{"compound": "In(101) (I4/mmm)/ScPt₃(100) (Pm3̄m) interface, coincidence cell 2", "method": "ML-r²SCAN+rVV10", "remark": "this method failed a lab check", "work of separation W_sep [J/m²]": 3.29}
{"compound": "C2/m NbAs2(20-1) on Pn-3m SiC2N4(100)", "method": "ML-r²SCAN+rVV10", "remark": "this method failed a lab check", "work of separation W_sep [J/m²]": 0.93}
{"compound": "Fm-3m Pt(100) on Fm-3m Co(111)", "method": "ML-r²SCAN+rVV10", "remark": "this method failed a lab check", "work of separation W_sep [J/m²]": 4.90}
{"compound": "Cmcm MgTi2O5(001) on F-43m AlP(100)", "method": "ML-r²SCAN+rVV10", "remark": "this method failed a lab check", "work of separation W_sep [J/m²]": 1.52}
{"compound": "CaZnF₄(001) (I4₁/a)/Bi₁₂GeO₂₀(110) (I23) interface", "method": "ML-r²SCAN+rVV10", "remark": "this method failed a lab check", "work of separation W_sep [J/m²]": 0.66}
{"compound": "ZrSi₂(021) (Cmcm)/NiB(010) (Cmcm) interface", "method": "ML-r²SCAN+rVV10", "remark": "this method failed a lab check", "work of separation W_sep [J/m²]": 2.59}
{"compound": "In(101) (I4/mmm)/ZrH₂(101) (I4/mmm) interface, coincidence cell 2", "method": "ML-r²SCAN+rVV10", "remark": "this method failed a lab check", "work of separation W_sep [J/m²]": 1.49}
{"compound": "I4/m Ti5Se4(100) on R-3m KNdTe2(10-14)", "method": "ML-r²SCAN+rVV10", "remark": "this method failed a lab check", "work of separation W_sep [J/m²]": 0.41}
{"compound": "F-43m AlAs(110) on P-31m PbSb2O6(10-12)", "method": "ML-r²SCAN+rVV10", "remark": "this method failed a lab check", "work of separation W_sep [J/m²]": 1.52}
{"compound": "La₄Ti₃O₁₂(0001) (R3̄)/ScAlO₃(100) (Pnma) interface", "method": "ML-r²SCAN+rVV10", "remark": "this method failed a lab check", "work of separation W_sep [J/m²]": 1.47}
{"compound": "CaSnO₃(0001) (R3̄)/AuI(001) (P4₂/ncm) interface", "method": "ML-r²SCAN+rVV10", "remark": "this method failed a lab check", "work of separation W_sep [J/m²]": 0.30}
{"compound": "SrTiN₂(001) (P4/nmm)/IrO₂(101) (P4₂/mnm) interface", "method": "ML-r²SCAN+rVV10", "remark": "this method failed a lab check", "work of separation W_sep [J/m²]": 1.65}
{"compound": "Pt₂Te₃(0001) (R3̄m)/AgGaSe₂(103) (I4̄2d) interface", "method": "ML-r²SCAN+rVV10", "remark": "this method failed a lab check", "work of separation W_sep [J/m²]": 0.31}
{"compound": "SrCuAs(101̄2) (P6₃/mmc)/NiF₂(110) (P4₂/mnm) interface", "method": "ML-r²SCAN+rVV10", "remark": "this method failed a lab check", "work of separation W_sep [J/m²]": 1.33}
{"compound": "CoSi₂(110) (Fm3̄m)/InN(101̄0) (P6₃mc) interface", "method": "ML-r²SCAN+rVV10", "remark": "this method failed a lab check", "work of separation W_sep [J/m²]": 2.38}
{"compound": "SrTiN₂(001) (P4/nmm)/Mo(100) (Im3̄m) interface, coincidence cell 3", "method": "ML-r²SCAN+rVV10", "remark": "this method failed a lab check", "work of separation W_sep [J/m²]": 2.06}
{"compound": "Cu(110) (Fm3̄m)/CaO(100) (Fm3̄m) interface", "method": "ML-r²SCAN+rVV10", "remark": "this method failed a lab check", "work of separation W_sep [J/m²]": 1.07}
{"compound": "Ti₂AlN(0001) (P6₃/mmc)/Sr₃BiN(110) (Pm3̄m) interface", "method": "ML-r²SCAN+rVV10", "remark": "this method failed a lab check", "work of separation W_sep [J/m²]": 1.02}
{"compound": "Cs₂Se₃(110) (Cmc2₁)/BiAlO₃(112̄0) (R3c) interface", "method": "ML-r²SCAN+rVV10", "remark": "this method failed a lab check", "work of separation W_sep [J/m²]": 0.56}
{"compound": "NiSb(0001) (P6₃/mmc)/Bi₂Se₃O₁₀(110) (C2/c) interface", "method": "ML-r²SCAN+rVV10", "remark": "this method failed a lab check", "work of separation W_sep [J/m²]": 1.30}
{"compound": "Rb₂CaH₄(001) (I4/mmm)/AlGaN₂(010) (Pmc2₁) [wurtzite (10-10)] interface, coincidence cell 4", "method": "ML-r²SCAN+rVV10", "remark": "this method failed a lab check", "work of separation W_sep [J/m²]": 0.94}
{"compound": "V₃B₄(001) (Immm)/NdMg₂(110) (Fd3̄m) interface", "method": "ML-r²SCAN+rVV10", "remark": "this method failed a lab check", "work of separation W_sep [J/m²]": 2.85}
{"compound": "BaAg₅(112̄1) (P6/mmm)/Li₃Sb(111) (Fm3̄m) interface", "method": "ML-r²SCAN+rVV10", "remark": "this method failed a lab check", "work of separation W_sep [J/m²]": 0.94}
{"compound": "Nb(110) (Im3̄m)/KrF₂(101) (I4/mmm) interface", "method": "ML-r²SCAN+rVV10", "remark": "this method failed a lab check", "work of separation W_sep [J/m²]": 6.11}
{"compound": "SnF₃(100) (Fm3̄m)/GaAs(111)B (F4̄3m) interface, coincidence cell 2", "method": "ML-r²SCAN+rVV10", "remark": "this method failed a lab check", "work of separation W_sep [J/m²]": 0.43}
{"compound": "ZrH₂(101) (I4/mmm)/Gd₂BiO₂(001) (I4/mmm) interface", "method": "ML-r²SCAN+rVV10", "remark": "this method failed a lab check", "work of separation W_sep [J/m²]": 2.00}
{"compound": "LiTa₃O₈(110) (C2/c)/TaN(100) (Fm3̄m) interface", "method": "ML-r²SCAN+rVV10", "remark": "this method failed a lab check", "work of separation W_sep [J/m²]": 1.68}
{"compound": "TiAl(110) (P4/mmm)/Pb₂OClF(010) (Cmme) interface", "method": "ML-r²SCAN+rVV10", "remark": "this method failed a lab check", "work of separation W_sep [J/m²]": 0.75}
{"compound": "TaNi₃(100) (Pmmn)/ZrO₂(001) (P4₂/nmc) interface", "method": "ML-r²SCAN+rVV10", "remark": "this method failed a lab check", "work of separation W_sep [J/m²]": 2.19}
{"compound": "NbIr₃(100) (Pm3̄m)/PdSi(011) (Pnma) interface", "method": "ML-r²SCAN+rVV10", "remark": "this method failed a lab check", "work of separation W_sep [J/m²]": 4.38}
{"compound": "LaMg₃(111) (Fm3̄m)/TiC(100) (Fm3̄m) interface", "method": "ML-r²SCAN+rVV10", "remark": "this method failed a lab check", "work of separation W_sep [J/m²]": 2.11}
{"compound": "BaNiF₆(112̄0) (R3̄m)/Au(100) (Fm3̄m) interface, coincidence cell 3", "method": "ML-r²SCAN+rVV10", "remark": "this method failed a lab check", "work of separation W_sep [J/m²]": 0.82}